Machine-learning estimates, not calculations

compound, space group, case, functional, remark, result
zinc-blende CdTe, -, Co_i-Li_i complex, ML-estimated HSE06, -, binding energy (positive if they attract) (Fermi level at the valence band's top) -0.48 eV
HfZrO4, Pc, "Na at a Hf site beside a Na_Hf substitution, an ordered alloy", ML-predicted HSE06, shallow levels aren't counted, transition level below conduction band (+1/0) 4.94 eV